Estimated by a model fitted to DFT

Task: estimate the ML-predicted r2SCAN+rVV10 result for tetragonal ZnGeAs2 (110) on top of cubic ErAuSn (110).
Answer: work of separation 1.62 J/m²

Q: What does ML-predicted r2SCAN+rVV10 give for antiperovskite Ti3AlN (100) on top of hexagonal Be (10-11)?
A: The work of separation is 2.92 J/m².

Q: What does ML-predicted r2SCAN+rVV10 give for hexagonal VB2 (10-12) on top of tetragonal AgGaSe2 (101) (remark: this method failed a lab check: work of separation)?
A: The work of separation is 2.33 J/m².

Q: What does ML-predicted r2SCAN+rVV10 give for cubic CoAl (100) on top of tetragonal MoSi2 (001)?
A: The work of separation is 5.69 J/m².

Q: What does ML-predicted r2SCAN+rVV10 give for orthorhombic AuSn4 (010) on top of cubic RbCl (100) (remark: this method failed a lab check: work of separation)?
A: The work of separation is 0.28 J/m².

Q: What does ML-predicted r2SCAN+rVV10 give for P6/mmm SrAg5(0001) on Pm-3m NiAl(110)?
A: The work of separation is 2.2 J/m².

Task: estimate the ML-predicted r2SCAN+rVV10 result for trigonal Ta2C (01-11) on top of α2-Ti3Al (20-21).
Answer: work of separation 4.25 J/m²

Q: What does ML-predicted r2SCAN+rVV10 give for Pt(001) on ZnO(11−20) (wurtzite structure) (remark: this method failed a lab check: a work of adhesion's change between two substrates)?
A: The work of separation is 1.65 J/m².

Task: estimate the ML-predicted r2SCAN+rVV10 result for hexagonal Ti2AlC (0001) on top of orthorhombic MgB4 (001) (remark: this method failed a lab check: work of separation).
Answer: work of separation 4.79 J/m²

Q: What does ML-predicted r2SCAN+rVV10 give for hexagonal AuSn (10-11) on top of ε-Cu15Si4 (100)?
A: The work of separation is 2.06 J/m².

Q: What does ML-predicted r2SCAN+rVV10 give for hexagonal Ta2GaC (0001) on top of β′-NbRu (111)?
A: The work of separation is 5.18 J/m².

Task: estimate the ML-predicted r2SCAN+rVV10 result for cubic ScSe (100) on top of orthorhombic InSbS3 (001) (remark: this method failed a lab check: work of separation).
Answer: work of separation 0.7 J/m²

Q: What does ML-predicted r2SCAN+rVV10 give for Fm-3m YSe(100) on Pm-3m TbZn(100)?
A: The work of separation is 1.5 J/m².

Task: estimate the ML-predicted r2SCAN+rVV10 result for rock-salt ErAs (100) on top of tetragonal Nb5Te4 (110).
Answer: work of separation 0.7 J/m²

Q: What does ML-predicted r2SCAN+rVV10 give for tetragonal TiSb2 (101) on top of cubic SnTe (100) (remark: this method failed a lab check: work of separation)?
A: The work of separation is 0.87 J/m².

Q: What does ML-predicted r2SCAN+rVV10 give for hexagonal NdGa2 (0001) on top of cubic V3Sn (111)?
A: The work of separation is 3.82 J/m².